Surrogate-model predictions

formula  case  theory  migration barrier [eV]
4H-SiC  Mg_Si with a neighbouring V_Si [-2]  ML-r2SCAN  4.07